compound, symmetry, functional, work function φ [eV]
(01-18)-oriented Y4RhZn3 surface, #166, ML-r²SCAN, 3.42